Estimates for ideal, clean interfaces

[ML-estimated r2SCAN+rVV10] cubic SrTl(111) deposited on SiO2(001) (P4_12_12) (remark: this method failed a lab check: work of separation): ideal work of separation = 2.54 J m⁻²